Rough figures, taken from calculations and perturbed at random

[approximate HSE06] baddeleyite-type HfO2, complex of a single Mg atom replacing Hf and Ca substituting for Hf at nearest-neighbour separation (remark: Ca_Hf–Mg_Hf(-4) may not be converged): equilibrium binding energy at mid-gap = -0.85 eV
[approximate HSE06] 4H-SiC, N_i defect and substitutional C on the Si site on neighbouring sites (remark: the host may rearrange around C_Si–N_i(+3); C_Si–N_i can rearrange into a lower defect; N_i can rearrange into a lower defect): complex binding energy with E_F at the valence band's top = 3.58 eV